# Approximate values from a learned model for materials that may not exist

We ran ML-hybrid DFT (HSE06) on glassy aluminum silicon yttrium titanium oxide (Si/(Al+Si+Y+Ti) = 0.29, Y/(Al+Si+Y+Ti) = 0.16, Ti/(Al+Si+Y+Ti) = 0.08) (remark: a learned potential made the glass) and found that its predicted energy gap including band tails is 4.74 eV.
When glassy Ga-Ge-Se (31 at.% Ge and 28 at.% Se, balance Ga) is calculated with ML-hybrid DFT (HSE06) (remark: a learned potential made the glass), the predicted band gap excluding tail states is 1.91 eV.
When glassy Se-Ge (47 at.% Ge, balance Se) is calculated with ML-hybrid DFT (HSE06) (remark: a learned potential made the glass), the predicted band gap excluding tail states is 1.91 eV.
When glassy magnesium silicon tantalum oxide (Si/(Mg+Si+Ta) = 0.25, Ta/(Mg+Si+Ta) = 0.05) is calculated with ML-DFT (r2SCAN) (remark: a learned potential made the glass), the predicted energy gap including band tails is 4.02 eV.
When glassy Ge-Se-Al-S (28 at.% Se, 26 at.% Al and 11 at.% S, balance Ge) is calculated with ML-hybrid DFT (HSE06) (remark: a learned potential made the glass), the predicted band gap excluding tail states is 2.19 eV.
We ran ML-DFT (r2SCAN) on glassy scandium silicon yttrium oxide (Si/(Sc+Si+Y) = 0.38, Y/(Sc+Si+Y) = 0.07) (remark: a learned potential made the glass) and found that its predicted energy gap including band tails is 4.31 eV.
We ran ML-r²SCAN+D3 on amorphous Ge6Si8Se86 (remark: a learned potential made the glass) and found that its predicted band gap excluding tail states is 1.76 eV.
We ran ML-r²SCAN+D3 on amorphous As33Ge13Sb3Se51 (remark: a learned potential made the glass) and found that its predicted band gap excluding tail states is 1.62 eV.
We ran ML-hybrid DFT (HSE06) on amorphous As69Al31 oxide (remark: a learned potential made the glass) and found that its predicted energy gap including band tails is 4.67 eV.
When glassy P-Si-Ge (36 at.% Si and 27 at.% Ge, balance P) is calculated with ML-hybrid DFT (HSE06) (remark: a learned potential made the glass), the predicted band gap excluding tail states is 1.94 eV.
When glassy Se-As-Si-Ge (43 at.% As, 8 at.% Si and 5 at.% Ge, balance Se) is calculated with ML-r²SCAN+D3 (remark: a learned potential made the glass), the predicted band gap excluding tail states is 1.66 eV.
We ran ML-hybrid DFT (HSE06) on glassy silicon magnesium aluminum oxide (Mg/(Si+Mg+Al) = 0.39, Al/(Si+Mg+Al) = 0.09) (remark: a learned potential made the glass) and found that its predicted energy gap including band tails is 5.43 eV.